Estimated by a model fitted to DFT

P213 RhSi(110) on I41/a HfGeO4(001) was studied in ML-r²SCAN+rVV10 (remark: this method failed a lab check: work of separation), where its separation work equals 0.79 J/m^2. Pm-3m LaMg(100) on P4/mbm KAlF4(001) was studied in ML-r²SCAN+rVV10 (remark: this method failed a lab check: work of separation), where its separation work equals 0.12 J/m^2. Within ML-r²SCAN+rVV10, the sulvanite-type Cu<sub>3</sub>TaTe<sub>4</sub>(100)/cubic Li<sub>2</sub>S(110) interface is found to have a separation work of 0.53 J/m^2. Within ML-r²SCAN+rVV10, the cubic CoGa(110)/perovskite NdRhO<sub>3</sub>(001) interface (remark: this method failed a lab check: work of separation) is found to have a separation work of 2.28 J/m^2. Within ML-r²SCAN+rVV10, the orthorhombic CaTi<sub>2</sub>O<sub>4</sub>(001)/TaN(10-10) (P-62m) interface is found to have a separation work of 3.07 J/m^2. the rhombohedral CuAlO<sub>2</sub>(01-12)/tetragonal HgCdTe<sub>2</sub>(001) [zincblende (100)] interface was studied in ML-r²SCAN+rVV10, where its separation work equals 0.37 J/m^2. the orthorhombic Fe<sub>3</sub>Al<sub>2</sub>Si<sub>4</sub>(010)/cubic SnF<sub>3</sub>(110) interface was studied in ML-r²SCAN+rVV10 (remark: this method failed a lab check: work of separation), where its separation work equals 2.09 J/m^2. the body-centered tetragonal In(110)/α-Ga(111) interface was studied in ML-r²SCAN+rVV10, where its separation work equals 1.16 J/m^2.